formula	symmetry	functional	lightness (L*)
Sn₂GaY₂	Immm	ML-DFT (r2SCAN)	77.8
Au4Zn5Ga2	P2/m	ML-DFT (r2SCAN)	88.3